Neural-network predictions for materials that may not exist (not first-principles results):

amorphous B48Hf27La25 oxide was studied in ML-r²SCAN with HSE06's shift (remark: a learned potential made the glass; this method failed a lab check), where its estimated Tauc-plot optical bandgap equals 6.10 eV.
Within ML-DFT (r2SCAN), Zn3HfZr2N6 (space group C2/m) is found to have a hole eff. mass of 0.63 mₑ.